Within ML-DFT (r2SCAN), tetragonal Bi2YO4F [P4/mmm] (at 300 K) is found to have a thermal diffusivity α (lattice only) of 2.68 mm²/s.

tetragonal SnBeAg2Te4 [I-4] (at 300 K) was studied in ML-r2SCAN+rVV10, where its thermal diffusivity α (lattice only) equals 1.25 mm²/s.

Within ML-r2SCAN+U, hexagonal Mo3ZnMnLa2O13 [P-6c2] (at 300 K) is found to have a thermal diffusivity α (lattice only) of 0.78 mm²/s.

Within ML-DFT (r2SCAN), cubic Ac2Ti2O7 [Fd-3m] (at 300 K) is found to have a thermal diffusivity α (lattice only) of 0.71 mm²/s.

Tl4GeSiS6 [P-6m2] (at 300 K) was studied in ML-r2SCAN+rVV10, where its thermal diffusivity α (lattice only) equals 0.280 mm²/s.

Ba2GaRuO6 [Fm-3m] (at 300 K) was studied in ML-DFT (r2SCAN), where its thermal diffusivity α (lattice only) equals 2.69 mm²/s.

KTa2NbO8 [F-43m] (at 300 K) was studied in ML-DFT (r2SCAN), where its thermal diffusivity α (lattice only) equals 1.20 mm²/s.

Within ML-r2SCAN+rVV10, Ga4Sn2Se8S [C2/m] (at 300 K) is found to have a thermal diffusivity α (lattice only) of 0.66 mm²/s.

Within ML-r2SCAN+rVV10, monoclinic SnCd5Al2RbAs7 [P2/m] (at 300 K) is found to have a thermal diffusivity α (lattice only) of 0.64 mm²/s.

Within ML-r2SCAN+U, tetragonal CoCa2O2Cl2 [I4/mmm] (at 300 K) is found to have a thermal diffusivity α (lattice only) of 1.53 mm²/s.

Within ML-DFT (r2SCAN), trigonal Zr2HfRa3O9 [P-3m1] (at 300 K) is found to have a thermal diffusivity α (lattice only) of 2.38 mm²/s.

trigonal SrZrP2O8 [P-3m1] (at 300 K) was studied in ML-DFT (r2SCAN), where its thermal diffusivity α (lattice only) equals 0.87 mm²/s.

Within ML-r2SCAN+rVV10, rhombohedral Sb4Se5S [R-3m] (at 300 K) is found to have a thermal diffusivity α (lattice only) of 0.90 mm²/s.

Within ML-r2SCAN+rVV10, cubic Rb2SCl6 [Fm-3m] (at 300 K) is found to have a thermal diffusivity α (lattice only) of 0.58 mm²/s.

Within ML-DFT (r2SCAN), monoclinic TiNa2OSe2 [P21/c] (at 300 K) is found to have a thermal diffusivity α (lattice only) of 0.95 mm²/s.

orthorhombic VBa2S3F2 [Pnma] (at 300 K) was studied in ML-DFT (r2SCAN), where its thermal diffusivity α (lattice only) equals 1.38 mm²/s.

Within ML-r2SCAN+rVV10, tetragonal SnHgMgSe4 [I-4] (at 300 K) is found to have a thermal diffusivity α (lattice only) of 0.94 mm²/s.

Yb3Si4BiO14 [Cc] (at 300 K) was studied in ML-DFT (r2SCAN), where its thermal diffusivity α (lattice only) equals 0.87 mm²/s.

Within ML-r2SCAN+U, trigonal AgPTeO6 [P-31c] (at 300 K) is found to have a thermal diffusivity α (lattice only) of 2.07 mm²/s.

monoclinic Ni2Bi2S5 [C2/m] (at 300 K) was studied in ML-DFT (r2SCAN), where its thermal diffusivity α (lattice only) equals 1.01 mm²/s.

Within ML-r2SCAN+rVV10, hexagonal Ga2TeSe [P-6m2] (at 300 K) is found to have a thermal diffusivity α (lattice only) of 7.7 mm²/s.

monoclinic BiLa3O3 [C2/m] (at 300 K) was studied in ML-DFT (r2SCAN), where its thermal diffusivity α (lattice only) equals 1.41 mm²/s.

rhombohedral Sc6CoTbI12 [R-3] (at 300 K) was studied in ML-r2SCAN+rVV10, where its thermal diffusivity α (lattice only) equals 0.71 mm²/s.

KAl4O6F [P6/mmm] (at 300 K) was studied in ML-r2SCAN+rVV10, where its thermal diffusivity α (lattice only) equals 5.1 mm²/s.